# ML estimates for materials that may not exist (not simulated directly)

junction between CdMgSe (50% Cd) and InGaAs (25% In), strained to In0.25Al0.75As (001) by ML-HSE06 + SOC (remark: this method failed a lab check) → conduction band offset Ec(second layer) − Ec(first layer) -0.26 eV
junction between AlAsP (6.25% P) and Al0.5625Ga0.4375As0.8125P0.1875, strained to GaAs (001) by ML-HSE06 + SOC (remark: this method failed a lab check) → conduction band offset Ec(second layer) − Ec(first layer) 0.16 eV
junction between GaAsSb (50% Sb) and Al0.625Ga0.375As0.5625Sb0.4375, strained to InP (001) by ML-HSE06 + SOC (remark: this method failed a lab check) → conduction band offset Ec(second layer) − Ec(first layer) 0.49 eV
junction between Al0.125Ga0.875As0.4375Sb0.5625 and In0.6875Ga0.3125As0.5P0.5, strained to InP (001) by ML-HSE06 + SOC (remark: this method failed a lab check) → conduction band offset Ec(second layer) − Ec(first layer) -0.46 eV
Zn0.5Cd0.5Se/Al0.6875Ga0.3125As0.4375Sb0.5625 on InP(001) by ML-HSE06 + SOC (remark: this method failed a lab check) → conduction band offset Ec(second layer) − Ec(first layer) 0.91 eV
Zn0.3125Cd0.6875Se/Hg0.4375Mg0.5625Se on InP(001) by ML-HSE06 + SOC (remark: this method failed a lab check) → conduction band offset Ec(second layer) − Ec(first layer) -0.14 eV
In0.875Al0.125P/AlAs0.75Sb0.25 on AlAs0.4375Sb0.5625(110) by ML-HSE06 + SOC (remark: this method failed a lab check) → conduction band offset Ec(second layer) − Ec(first layer) 0.50 eV
junction between In0.1875Al0.625Ga0.1875As and AlAsP (18.75% P), strained to Ge (110) by ML-HSE06 + SOC (remark: this method failed a lab check) → conduction band offset Ec(second layer) − Ec(first layer) -0.17 eV
junction between GaAsSb (31.25% Sb) and In0.1875Al0.8125As0.875Sb0.125, strained to GaAs (001) by ML-HSE06 + SOC (remark: this method failed a lab check) → conduction band offset Ec(second layer) − Ec(first layer) 0.02 eV
In0.4375Ga0.5625As0.25P0.75/Al0.625Ga0.375As on In0.375Al0.625As(001) by ML-HSE06 + SOC (remark: this method failed a lab check) → conduction band offset Ec(second layer) − Ec(first layer) 0.33 eV
junction between MgZnO (6.25% Mg) and zinc oxide, strained to ZnO (10−10) by ML-HSE06 + SOC (remark: this method failed a lab check) → conduction band offset Ec(second layer) − Ec(first layer) -0.09 eV
In0.25Al0.75As0.5625P0.4375/In0.0625Al0.9375As on GaAs(001) by ML-HSE06 + SOC (remark: this method failed a lab check) → conduction band offset Ec(second layer) − Ec(first layer) 0.02 eV
junction between AlPSb (43.75% Sb) and In0.375Ga0.625As0.25P0.75, strained to Ge (110) by ML-HSE06 + SOC (remark: this method failed a lab check) → conduction band offset Ec(second layer) − Ec(first layer) 0.26 eV
GaAs/Al0.375Ga0.625As0.9375Sb0.0625 on GaAs(001) by ML-HSE06 + SOC (remark: this method failed a lab check) → conduction band offset Ec(second layer) − Ec(first layer) 0.28 eV
junction between Si0.09375Ge0.84375Sn0.0625 and SiGe (62.5% Ge), strained to Si0.75Ge0.25 (110) by ML-HSE06 + SOC (remark: this method failed a lab check) → conduction band offset Ec(second layer) − Ec(first layer) 0.09 eV
junction between InGaAs (87.5% In) and GaAsP (18.75% P), strained to GaAs (001) by ML-HSE06 + SOC (remark: this method failed a lab check) → conduction band offset Ec(second layer) − Ec(first layer) 0.67 eV